Estimates, from a fitted model

# ML-estimated formation enthalpy [eV/atom]; ML-estimated linear thermal expansivity [10⁻⁶/K]; ML-estimated Young's modulus [GPa]; ML-estimated Debye temperature [K]
Mg2Si0.2Sn0.8 = -0.25 16 80 377
In3Ag = -0.04 26 30 142
GaOF = -2.61 8 180 527
SbF5 [C2/m] = -2.27 26 34 230
CaTm2Fe2I2O14 = -1.95 9 160 440
Mo2AgCoO8 = -1.62 10 74 308
CuI2 = -0.23 23 23 134
Eu2Ge2O7 = -2.72 5.8 140 386
Ba2Ga4Ni3MoO14 = -2.16 10 140 415
AgWO4 = -1.55 12 90 268
TeSeO5 = -0.94 17 61 281
Zr5Ga3 [P63/mcm, No. 193] = -0.58 10 160 336
CuSi3 = -0.01 6.9 140 502
KBr2I = -1.09 46 11 110
DyCu6Ge6 = -0.21 15 150 350
Hf0.92S0.6Se0.4 = -1.52 9 180 312
LaVF8 = -3.42 15 45 279
Mn3O0.05N1.9 = -0.44 13 220 510
Dy2P2S2Cl2O3 = -2.23 15 48 250
HoRe3O12 = -2.06 12 55 250
SOF2 [Pca21, No. 29] = -1.56 39 9 160
FeRe = -0.01 7.5 390 429
RbBrCl2 [R-3m, No. 166] = -1.22 48 13 132
Sc6SO2 = -1.94 12 150 469